All results below come from a machine-learned surrogate that estimates what the named method would give; none is a calculation or measurement. Some random noise has been added.

We report the surrogate HSE06 defect-pair binding energy for interstitial Fe in the first coordination shell of Al substituting for Ge in SiGe, ordered as zinc blende (the real alloy is random) (remark: all defects neutral) as 1.1 eV.
Checked the surrogate r2SCAN+rVV10 impurity-modified work of separation for the Mo(110)-on-CoSi(110) (FeSi structure) interface carrying S at a coverage of 0.92 ML (remark: this method has passed no lab check, and failed one on pairs that react) and got 1.76 J/m².
For the Cr_Si substitutional defect and an interstitial W atom in adjacent positions in the SiGe, ordered as zinc blende (the real alloy is random) lattice, the surrogate HSE06 pair stabilization energy (energy saved by combining two neutral defects into a neutral complex) is 2.42 eV.
Entry for a layer of Cu(001) on a substrate of fluorite-type CaF2(111) with 6.6e14 N atoms per square centimetre sandwiched between them (remark: not checked against measurements): surrogate r2SCAN relaxed work of separation (impurity left on the energetically preferred surface) = 0.4 J/m2.
The table lists the surrogate HSE06 neutral-state binding energy for one Hf atom adsorbed on the sheet paired with the H adatom at nearest-neighbour distance in monolayer WS2 as 2.0 eV.
Within the surrogate HSE06 approximation, the defect-defect binding energy for a single Li interstitial as a nearest neighbour of Si at a site normally held by O in α-Al2O3 (remark: all defects neutral) takes the value about 3.10 eV.
For the pair binding energy (neutral charge states, negative if unbound) for H substituting for P next to the Bi_Ga substitutional defect in GaP, the surrogate HSE06 value is 3.4 eV.
For reference, the surrogate r2SCAN+rVV10 impurity-modified work of separation for Al(111) on HfSi2(111) (C49 structure) with 4.4 O atoms per square nanometre trapped beneath the film (remark: this method has passed no lab check, and failed one on pairs that react) is 1.7 J/m².
Estimated interface segregation energy (referenced to the dopant inside the semiconductor, negative if the best interface site attracts it) for one Fe atom in an interstitial position at the Si(001) face beneath a layer of Er (remark: an idealized interface) (surrogate r2SCAN): about -2.28 eV.
Estimated pair binding energy (energy of the isolated neutral defects minus that of the neutral pair) for an extra Co atom between lattice sites directly beside Sc at an interstitial site in silicon (surrogate HSE06): 1.4 eV.
We consider In substituting for Si at the buried interface of amorphous Zr0.7La0.3O1.85-covered Si(001) (remark: an idealized interface; a learned potential made the glass), for which the surrogate r2SCAN segregation energy per dopant atom is about -0.38 eV.
The surrogate HSE06 functional places the pair binding energy for the Zn interstitial captured by the O monovacancy in rutile TiO2 (remark: all defects neutral) at about -0.1 eV.
